Estimated by a model fitted to DFT

ML-predicted r²SCAN+rVV10 predicts that magnesium tetraboride (001) [Pnma]/germanium monosulfide (100) [Pnma] has a work of interfacial separation of 1.3 J m-2. ML-predicted r²SCAN+rVV10 gives SmRh(100) [Pm-3m]/rhenium(10-11) [P6_3/mmc] a work of interfacial separation of 4.7 J m-2. ML-predicted r²SCAN+rVV10 gives iridium(110) [Fm-3m]/RuAl2(111) [Fddd] (remark: this method failed a lab check: work of separation) a work of interfacial separation of 5.06 J m-2. ML-predicted r²SCAN+rVV10 gives V6Si5(011) [Ibam]/pentatitanium trisilicide (10-11) [P6_3/mcm] a work of interfacial separation of 4.14 J m-2. ML-predicted r²SCAN+rVV10 predicts that P6/mmm VB2(10-12) on C2/m NbSb2(20-1) has a work of interfacial separation of 2.38 J m-2. ML-predicted r²SCAN+rVV10 gives Hf5Al3N(10-11) [P6_3/mcm]/Ti3AlN(110) [Pm-3m] a work of interfacial separation of 3.86 J m-2. ML-predicted r²SCAN+rVV10 gives Ir2Si(010) [Pnma]/yttrium disilicide (001) [I4_1/amd] a work of interfacial separation of 3.76 J m-2. ML-predicted r²SCAN+rVV10 predicts that aluminum(001) on Sn-terminated titanium tin carbide (0001) (remark: this method has passed no lab check, and failed one on pairs that react) has a work of separation (WoS) of 1.81 J m-2. ML-predicted r²SCAN+rVV10 gives V3S(101) [I-42m]/Ti3O(10-10) [P-31c] a work of interfacial separation of 3.72 J m-2. ML-predicted r²SCAN+rVV10 gives PdCoO2(0001) [R-3m]/lanthanum borate (100) [Pnma] (remark: this method failed a lab check: work of separation) a work of interfacial separation of 1.84 J m-2. ML-predicted r²SCAN+rVV10 gives zinc(0001) on calcium oxide (001) (remark: this method failed a lab check: a work of adhesion's change between two substrates) a work of separation (WoS) of 0.75 J m-2. ML-predicted r²SCAN+rVV10 gives Fm-3m Ca(111) on Fm-3m Co2MnAl(100) a work of interfacial separation of 2.54 J m-2.